Estimates, from a fitted model

Yes — the room-temperature ML-estimated modulus of compression of the Mn-Pt compound Mn2Pt is 154 GPa.

Gd4.08Ga3.92O12 (gadolinium gallium oxide) shows an ML-estimated volume modulus of around 179 GPa.

The ML-estimated bulk modulus B of Nb2Cd4O9 (niobium cadmium oxide) is 130 GPa.

# room-temperature ML-estimated bulk modulus for the Ga-Co-Ni compound Ga2CoNi (Pm-3m, no. 221)
value = '160 GPa'